Approximate values: calculated results with some random noise added.

Note on the PtSi/Si(001) interface, with interfacial Hf (remark: this method failed its lab check): electron barrier with approximate r²SCAN with HSE06 band edges is about 0.3 eV.
Evaluating the binding energy (positive if they attract) (between neutral defects) for scandium at the magnesium position neighboring a vacant oxygen site in MgO with approximate HSE06 gives about 0.76 eV.
Entry for niobium-vacancy-assisted migration of niobium-site rhenium in Nb: approximate r2SCAN solute-vacancy binding energy (positive if they attract) = 0.19 eV.
Approximate r2SCAN | interfacial Se occupying As or P lattice sites in the In0.5Ga0.5P/GaAs(001) heterostructure (1.56 x 10^14 cm^-2) | energy relative to the main interface site (in place of As, in the seventh atomic layer of GaAs) | 0.17 eV
For a system consisting of migration of the silicon interstitial in ZnO (4+ charge state), the approximate r2SCAN upper bound on the migration barrier (in all three dimensions) is about 2.40 eV.
In the approximate r²SCAN+rVV10 with HSE06 band edges description of Sr3P4(110) [Fdd2] grown on CaZrO3(010) [Pnma], the conduction offset (film less substrate) is -0.62 eV.
Within the approximate HSE06 approximation, the segregation energy (from the interior of GaN) for interfacial Fe occupying Al or Ga lattice sites in the AlN/GaN(0001) heterostructure (2.85 x 10^14 cm^-2) takes the value about -0.1 eV.
The predicted metastable transition level below conduction band (-1/-2) for carbon at the oxygen position neighboring carbon at the silicon position in quartz (SiO2) (P3_221, no. 154) (remark: C_O–C_Si(-2) has rearranged away from the named sites), using approximate HSE06, is about 1.95 eV.
